Approximate values from a learned model for real and hypothetical materials (not simulated directly):

According to ML-r²SCAN+rVV10, Rb3ScBr3Cl9 (Fmmm, No. 69) (remark: without LO-TO splitting) has a top optical phonon of 357 cm-1.
According to ML-r²SCAN, amorphous SiO2 covered by Co3Si (remark: a learned potential made the glass; this method failed a lab check) has an effective work function of 4.35 eV.
According to ML-HSE06 + spin-orbit coupling, the InPSb (Sb content 43.75%)–In0.1875Al0.75Ga0.0625As0.1875Sb0.8125 heterointerface grown on CdSe0.6875Te0.3125(110) (remark: this method failed a lab check) has a hole barrier from the first layer into the second of -0.07 eV.
According to an ML model of a dielectric-dependent hybrid + spin-orbit coupling, the La0.5Y0.5Sc0.75Lu0.25O3–PbHf0.5Ti0.5O3 heterointerface grown on KSbO3(001) (remark: this method failed a lab check) has a hole barrier from the first layer into the second of -0.70 eV.
At the ML-HSE level, Ba2LaGaTe5 (P-1, No. 2) shows an electronic permittivity of 6.81.
At the ML-r²SCAN+rVV10 level, the NbSe2/monolayer ZrNCl junction shows a unrelaxed work of separation of 0.23 J/m².
According to ML-r²SCAN+rVV10 with HSE06 band edges, BaNiO3(10-10) contacted by Ni2Si(100) (remark: this method failed a lab check) has an electron barrier of 0.51 eV.
According to ML-r²SCAN, the BP(001)/Sc3RuC4 interface has an interface energy of 0.35 J/m².
According to ML-r²SCAN, Ti3RhC (Imma, No. 74) has a plasma frequency of 2.91 eV.
According to ML-HSE06, on the structure from r²SCAN+U+rVV10, Ba4ZnScOsMoO12 (P63mc, No. 186) has an electronic permittivity of 4.80.
According to ML-r²SCAN+rVV10, amorphous 66SiO2·22CaO·12MgO (remark: a learned potential made the glass) has a formation energy of -3.08 eV/atom.
At the ML-r²SCAN+U level, Sr3Cr4Co3SbO16 (Ia-3, No. 206) shows a bulk modulus of 170 GPa.
At the ML-r²SCAN level, CsRbNaPO4 (P213, No. 198) shows an electronic permittivity of 2.49.
According to ML-r²SCAN, quasi-harmonic to first order, Co2FeGa (Fm-3m) has a mean linear thermal expansion at 300 K by r2SCAN of 10.4 10⁻⁶/K.
At the ML-r²SCAN, quasi-harmonic to first order level, Cu2FeGeSe4 (I-4, No. 82) shows a mean linear thermal expansion at 300 K by r2SCAN of 9.3 10⁻⁶/K.
According to ML-r²SCAN, Al3Si on amorphous SiO2 (remark: a learned potential made the glass; this method failed a lab check) has an effective work function of 3.90 eV.
At the ML-r²SCAN with HSE06's shift level, a-Al0.59Y0.23Si0.18O1.341N0.166 (remark: a learned potential made the glass; this method failed a lab check) shows an estimated Tauc gap of 5.31 eV.
At the ML-r²SCAN+rVV10 level, the YGe(111)/Mg2PN3(100) interface, fit 2 (remark: this method failed a lab check) shows a work of separation of 1.08 J/m².
According to ML-r²SCAN, Ba2MgAu (Amm2, No. 38) has a phonon-limited resistivity at 300 K of 66 μΩ cm.
According to ML-DD-RSH-CAM with spin-orbit coupling, InAl2F9 (P-3c1, No. 165) has an estimated band gap of 11.26 eV.
At the ML-r²SCAN+rVV10 with HSE06 band edges level, Pm-3m ZrRh3(100) on I-42d AgGaS2(110), fit 3 (remark: this method failed a lab check) shows an electron barrier of 0.67 eV.
According to ML-r²SCAN, Sc3MgAlS7 (P63, No. 173) has a shear modulus of 39.6 GPa.
At the ML-r²SCAN level, Zr2Ge2AsPAu3 (R3m, No. 160) shows an energy of formation of -0.49 eV/atom.
According to ML-GGA-PBEsol, Mg5Ga4Bi (P4/mmm, No. 123) has an estimated band gap of 0.00 eV.